1. TiCuN (P63/mmc): ML-r2SCAN room-temperature resistivity 31.9 μΩ cm
2. NiMnV6 (Pm-3): ML-PBEsol room-temperature resistivity 39.8 μΩ cm
3. Tl2SbSe (P4/mmm): ML-PBEsol room-temperature resistivity 31.0 μΩ cm
4. KGe3Si2 (C2/m): ML-r2SCAN room-temperature resistivity 54 μΩ cm
5. PtY (Pnma): ML-r2SCAN room-temperature resistivity 22.7 μΩ cm
6. PrMgSr (P-62m): ML-PBEsol room-temperature resistivity 118 μΩ cm
7. Co2Be2Zr7B2N (Pnma): ML-r2SCAN room-temperature resistivity 159 μΩ cm
8. Ga15MoN16 (Cm): ML-PBEsol room-temperature resistivity 57 μΩ cm